Wherever a method is named below, the value is a machine-learned estimate of what it would give, not a calculation or measurement. Some random noise has been added.

Estimated dopant segregation energy for an interstitial Pd atom sitting between the Yb (fcc) film and the SiGe(110) surface (remark: an idealized interface) (estimated r2SCAN): -2.0 eV.
Estimated r2SCAN segregation energy (best interface site versus semiconductor bulk, negative values favour pile-up) for the Au/Si(001) interface with an interstitial Al atom (remark: an idealized interface): -3.35 eV.
With the estimated r2SCAN functional, the interfacial segregation energy for a single C interstitial at the boundary between SiGe(001) and a film of Cr3Si (remark: an idealized interface) works out to -2.17 eV.
For reference, the estimated r2SCAN bulk-to-interface transfer energy (dopant energy at the best interface site minus that in the semiconductor) for P at a site normally held by Si at the interface that SiGe(001) forms with CoSi (FeSi type) (remark: an idealized interface) is about -0.96 eV.
[estimated HSE06] The pair binding energy for the nearest-neighbour configuration of a vacancy left by a missing Se atom and the Al_i defect in ZnSe (remark: all defects neutral) is 2.2 eV.
The estimated HSE06 number for the neutral binding energy (referenced to the two isolated neutral defects, positive if pairing is favoured) of the Mo_i defect in the first coordination shell of the Se_S substitutional defect in ZnS (F-43m) is 0.6 eV.
Within estimated r2SCAN, the segregation energy (negative when the best interface site is more stable than a site inside the semiconductor) for interstitial Sc at the plane of contact between Zr5Pb3 and Si(001) (remark: an idealized interface) comes to -1.6 eV.
The table lists the estimated r2SCAN+rVV10 work of separation (relaxed, with the impurity staying on whichever surface gives the lower energy) for an interface holding a sheet density of 9.4e14 C atoms per cm² between Ba(110) and MoC(10-10) (tungsten carbide structure) (remark: this method has passed no lab check, and failed one on pairs that react) as about 2.4 J/m².
We consider Te substituting for S with one Cu atom in an interstitial position as its nearest neighbour in bulk 2H-MoS2, for which the estimated HSE06 binding energy (separated minus paired, all defects neutral) is about -0.4 eV.
The work of separation (relaxed separated slabs minus the joined interface, per unit area, with the impurity on its preferred side) for the CuAu(101)-on-Li3PO4(110) (lithiophosphate structure) interface carrying H impurities at 1.2e15 cm⁻² (remark: not checked against measurements), according to estimated r2SCAN, is 0.09 J/m².
For one Co atom in an interstitial position with substitutional Au on the Si site as its nearest neighbour in SiGe, ordered as zinc blende (the real alloy is random), the association energy (energy released on pairing, with all species neutral) expected from estimated HSE06 is about 1.17 eV.
